# Machine-learning estimates for real and hypothetical materials

CaAgLaSe3 (space group P21/m) by ML-r2SCAN+rVV10 => effective hole mass 0.94 m_e
TeN2 (space group I-43m) by ML-DFT-r2SCAN => effective hole mass 1.07 m_e